Estimated by a model fitted to DFT

Within ML-r²SCAN+rVV10, a Ru(0001) coating on ScPO4(100) (remark: this method failed a lab check: a work of adhesion's change between two substrates) is found to have a reversible work per unit area to separate the interface into two free surfaces of 0.85 J/m^2.
Within ML-r²SCAN+rVV10, orthorhombic AlGaN2(100) [wurtzite (11-20)] covered by β-Ta2N(10-10) (remark: this method failed a lab check: work of separation) is found to have a work per unit area to separate the interface into two free surfaces of 3.74 J/m^2.
Within ML-r²SCAN+rVV10, trigonal HfTe2(0001) covered by body-centered cubic V(110) is found to have a work per unit area to separate the interface into two free surfaces of 1.53 J/m^2.
bixbyite Gd2O3(110) covered by cubic Fe4N(110) was studied in ML-r²SCAN+rVV10 (remark: this method failed a lab check: work of separation), where its work per unit area to separate the interface into two free surfaces equals 2.52 J/m^2.
orthorhombic Ru2Si(001) covered by tetragonal TiAl(110) was studied in ML-r²SCAN+rVV10, where its work per unit area to separate the interface into two free surfaces equals 4.08 J/m^2.
Within ML-r²SCAN+rVV10, Pmmn RuB2(100) on P-3m1 Co2AlSi2(01-11) is found to have a work per unit area to separate the interface into two free surfaces of 3.4 J/m^2.
Fd-3m ZrMo2(111) on I4/mmm NbGa3(001) was studied in ML-r²SCAN+rVV10, where its work per unit area to separate the interface into two free surfaces equals 4.43 J/m^2.
Pm-3m ScPd3(100) on I41/amd YSi2(001) was studied in ML-r²SCAN+rVV10, where its work per unit area to separate the interface into two free surfaces equals 4.56 J/m^2.
cubic TiRu(100) covered by orthorhombic Cu2SnTe3(010) was studied in ML-r²SCAN+rVV10, where its work per unit area to separate the interface into two free surfaces equals 2.63 J/m^2.
Within ML-r²SCAN+rVV10, hexagonal AuSn(0001) covered by body-centered cubic Mo(111) is found to have a work per unit area to separate the interface into two free surfaces of 3.9 J/m^2.
Within ML-r²SCAN+rVV10, tetragonal SrWO4(001) covered by GdFeO3-type SrRuO3(010) (remark: this method failed a lab check: work of separation) is found to have a work per unit area to separate the interface into two free surfaces of 1.52 J/m^2.
Within ML-r²SCAN+rVV10, P63/mmc Ti(10-11) on P21/c Ca3WO6(10-1) (remark: this method failed a lab check: work of separation) is found to have a work per unit area to separate the interface into two free surfaces of 3.1 J/m^2.
tetragonal BaTiO3(210) covered by orthorhombic Cu2SnTe3(010) was studied in ML-r²SCAN+rVV10 (remark: this method failed a lab check: work of separation), where its work per unit area to separate the interface into two free surfaces equals 0.62 J/m^2.
Within ML-r²SCAN+rVV10, layered perovskite Ca3Ti2O7(100) covered by orthorhombic ScGe(111) (remark: this method failed a lab check: work of separation) is found to have a work per unit area to separate the interface into two free surfaces of 1.05 J/m^2.
Within ML-r²SCAN+rVV10, triclinic Nb2Se9(001) covered by fcc Cu(110) (remark: this method failed a lab check: work of separation) is found to have a work per unit area to separate the interface into two free surfaces of 1.36 J/m^2.
Within ML-r²SCAN+rVV10, orthorhombic LaRh(010) covered by anti-ThCr2Si2-type Gd2BiO2(101) is found to have a work per unit area to separate the interface into two free surfaces of 1.29 J/m^2.
Within ML-r²SCAN+rVV10, F-43m AlP(110) on F-43m YPtSb(110) is found to have a work per unit area to separate the interface into two free surfaces of 1.23 J/m^2.
Cmcm YGe(111) on Fm-3m Au(111) was studied in ML-r²SCAN+rVV10, where its work per unit area to separate the interface into two free surfaces equals 2.18 J/m^2.
Within ML-r²SCAN+rVV10, cubic BAs(111)B covered by hexagonal La(0001) (remark: this method failed a lab check: work of separation) is found to have a work per unit area to separate the interface into two free surfaces of 2.48 J/m^2.
cubic CsCl(100) covered by cubic ZrN(100) was studied in ML-r²SCAN+rVV10 (remark: this method failed a lab check: work of separation), where its work per unit area to separate the interface into two free surfaces equals 0.5 J/m^2.
Fm-3m Pd(110) on P21/c SrBiO3(010) was studied in ML-r²SCAN+rVV10 (remark: this method failed a lab check: work of separation), where its work per unit area to separate the interface into two free surfaces equals 1.8 J/m^2.
tetragonal Pt3Ge(101) covered by TiAl3-type NbGa3(112) was studied in ML-r²SCAN+rVV10, where its work per unit area to separate the interface into two free surfaces equals 3.24 J/m^2.
Within ML-r²SCAN+rVV10, body-centered cubic Ra(110) covered by tetragonal NbRu(110) is found to have a work per unit area to separate the interface into two free surfaces of 1.81 J/m^2.
cubic SrTl(110) covered by hexagonal MnAs(10-10) was studied in ML-r²SCAN+rVV10, where its work per unit area to separate the interface into two free surfaces equals 1.27 J/m^2.
Within ML-r²SCAN+rVV10, P6322 Ni3N(0001) on P3121 BaZnO2(0001) (remark: this method failed a lab check: work of separation) is found to have a work per unit area to separate the interface into two free surfaces of 1.03 J/m^2.
Within ML-r²SCAN+rVV10, Pnma Cr3C2(001) on Fm-3m LaSe(100) is found to have a work per unit area to separate the interface into two free surfaces of 2.07 J/m^2.
Within ML-r²SCAN+rVV10, face-centered cubic Pd(110) covered by cubic RhSi(110) is found to have a work per unit area to separate the interface into two free surfaces of 4.21 J/m^2.
tetragonal InGaP2(100) [zincblende (110)] covered by orthorhombic Sb2S3(100) was studied in ML-r²SCAN+rVV10, where its work per unit area to separate the interface into two free surfaces equals 0.39 J/m^2.
Within ML-r²SCAN+rVV10, orthorhombic AlO2H(100) covered by rock-salt NiO(100) is found to have a work per unit area to separate the interface into two free surfaces of 0.87 J/m^2.
hexagonal Hf(10-11) covered by cubic ScAl3(100) was studied in ML-r²SCAN+rVV10, where its work per unit area to separate the interface into two free surfaces equals 3.74 J/m^2.
Within ML-r²SCAN+rVV10, orthorhombic BaPd(010) covered by cubic FeCo(110) is found to have a work per unit area to separate the interface into two free surfaces of 1.53 J/m^2.
P63/mmc AuSn(10-10) on P63/mmc Hf(10-11) was studied in ML-r²SCAN+rVV10, where its work per unit area to separate the interface into two free surfaces equals 3.24 J/m^2.